Estimated by a model fitted to DFT

compound  method  remark  result
copper tungsten sulfide (001) grown on rhombohedral lanthanum aluminate (01-12)  surrogate r²SCAN+rVV10  -  separation work 0.37 J/m^2
NbGa3(001) grown on indium(110)  surrogate r²SCAN+rVV10  -  separation work 1.77 J/m^2
Fd-3m NdMg2(111) on P-31c Ti3O(0001)  surrogate r²SCAN+rVV10  -  separation work 2.88 J/m^2
strontium titanate (100) grown on zirconium triselenide (001)  surrogate r²SCAN+rVV10  -  separation work 0.48 J/m^2
ruthenium(10-11) grown on lanthanum oxyorthosilicate (100)  surrogate r²SCAN+rVV10  this method failed a lab check: work of separation  separation work 1.3 J/m^2
Im-3m Mo(110) on P42/mnm SnO2(100)  surrogate r²SCAN+rVV10  this method failed a lab check: work of separation  separation work 3.44 J/m^2
Cu3Au(111) on Pd2Si(11−21) (Fe2P structure)  surrogate r²SCAN+rVV10  this method has passed no lab check, and failed one on pairs that react  ideal work of separation (W_sep) 2.81 J/m^2
hafnium dodecaboride (110) grown on trinickel diselenide (01-12)  surrogate r²SCAN+rVV10  -  separation work 2.27 J/m^2
Nb2B3(010) grown on Sr3SnO(100)  surrogate r²SCAN+rVV10  -  separation work 1.93 J/m^2
aluminum diboride (10-12) grown on Co2AlSi2(01-11)  surrogate r²SCAN+rVV10  -  separation work 2.53 J/m^2
Fm-3m SrSe(100) on 4H SiC(0001)A  surrogate r²SCAN+rVV10  -  separation work 0.86 J/m^2
fluorite-structured strontium fluoride (110) with a calcium(111) overlayer  surrogate r²SCAN+rVV10  this method failed a lab check: a work of adhesion's change between two substrates  ideal work of separation (W_sep) 0.57 J/m^2
titanium monoxide (201) grown on lanthanum dihydride (110)  surrogate r²SCAN+rVV10  -  separation work 1.57 J/m^2
dysprosium(0001) grown on manganese telluride (10-10)  surrogate r²SCAN+rVV10  this method failed a lab check: work of separation  separation work 1.73 J/m^2
divanadium carbide (010) grown on Ta2Ni(110)  surrogate r²SCAN+rVV10  -  separation work 5.65 J/m^2
zinc tin arsenide (110) grown on TiPtGe(110)  surrogate r²SCAN+rVV10  -  separation work 2.49 J/m^2